Surrogate-model predictions

Formula  Space group  Case  Functional  Remark  Result
alpha-aluminum oxide  -  Cuᵢ–Mnᵢ pair  estimated HSE06  shallow levels aren't counted  transition level above valence band (+5/+4) 1.07 eV
monoclinic HfO2  P21/c  P on Hf's site next to W on Hf's site  ML-estimated HSE06  shallow levels aren't counted  transition level above valence band (+1/-1) 4.04 eV
2H-tungsten diselenide  P6₃/mmc, No. 194  Sb_{W}–Mnᵢ pair  ML-HSE06  shallow levels aren't counted  transition level above valence band (+1/0) 1.23 eV
2H-MoS2  P63/mmc  B on Mo's site next to interstitial Fe  estimated HSE06  shallow levels aren't counted  transition level above valence band (0/-1) 0.29 eV
diamond (carbon)  -  B_{C}–In_{C} pair  ML-HSE06  shallow levels aren't counted  transition level above valence band (-1/-2) 4.24 eV
ordered Hf₀.₅Zr₀.₅O₂  Pc, No. 7  S_{O}–Zn_{Hf} pair, an ordered alloy  ML-HSE06  shallow levels aren't counted  transition level above valence band (-2/-4) 5.51 eV
cubic Y2O3  Ia-3  Al on Y's site next to W on Y's site  ML-estimated HSE06  shallow levels aren't counted  transition level above valence band (+2/+1) 3.09 eV
3C-SiC  F-43m  Cl on C's site next to La on C's site  ML-predicted HSE06  shallow levels aren't counted  transition level above valence band (+1/0) 1.97 eV
rhombohedral perovskite LAO  -  Lu_{La}–Oᵢ pair  estimated HSE06  shallow levels aren't counted  transition level above valence band (+1/0) 0.66 eV
rutile TiO2  P42/mnm  Ga on Ti's site next to Se on O's site  surrogate HSE06  shallow levels aren't counted  transition level above valence band (+1/-1) 1.3 eV
HfSiO4  I41/amd  Sb on Si's site next to a vacancy of Si  ML-HSE06  shallow levels aren't counted  transition level above valence band (0/-3) 2.81 eV
zinc blende Si₀.₅Ge₀.₅  F4̄3m, No. 216  P_{Si}–S_{Ge} pair, an ordered alloy  ML-estimated HSE06  shallow levels aren't counted  transition level above valence band (+1/0) 0.99 eV
A-type lanthana  -  Clᵢ–Nᵢ pair  surrogate HSE06  shallow levels aren't counted  transition level above valence band (+2/0) 2.41 eV
monoclinic ZrO2  P21/c  S on O's site next to W on Zr's site  estimated HSE06  shallow levels aren't counted  transition level above valence band (+1/0) 3.4 eV
Si2N2O  Cmc21  Li on Si's site next to interstitial Mn  ML-HSE06  shallow levels aren't counted  transition level above valence band (0/-1) 2.8 eV
ZnSe (zinc selenide)  -  Ca_{Zn}–Hf_{Zn} pair  estimated HSE06  shallow levels aren't counted  transition level above valence band (+1/0) 2.13 eV